Estimates, from a fitted model

Each compound, then its ML-estimated volume per atom [Å³]
SbTeP 27.0
BaLi2V2ZnO8 12.69
CuFeV2KO8 13.68
barium potassium oxide (Ba0.38K0.62O2) 17.40
CrTeSeS3 22.1
GaB11H2F11 12.07
potassium sodium gallium phosphide (KNa2GaP2) 24.0
KLi3Eu2Se5 24.5
Ba2BiSbS6 27.5
CuH6IN2 12.93
praseodymium mercury germanide (PrHgGe) 23.9
potassium sodium oxide (KNaO) 17.13
Fe10Cs2H6O19 11.86
Ca3PrRu2O9 (P63/mmc) 12.69
CaH8Te2C2N2O4 13.84
CaSr2B2O6 12.66
AgHf2NaS2N2 16.74
gallium telluride (Ga4Te3) (R-3m) 27.2
AgBS2 16.60
Ba4NaAl2B8I3O18 15.38
GeHoKO4 15.30
rubidium copper fluoride (Rb4Cu3F10) 15.43
intermetallic ZrPd2Ga (Fm-3m) 16.22
Ge10H8N2OSe2 17.06
NaAl2Ag 19.41
CsTaAs2O8 17.05
intermetallic SmTlCu 22.1
lithium lutetium germanide (LiLu8Ge13) 19.82
potassium iron oxide (K2Fe3O24) 15.05
dysprosium aluminum silicide (Dy2AlSi2) 20.0
Ba2MnSiH2S6 22.2
titanium cobalt nitride (Ti2CoN5) 10.32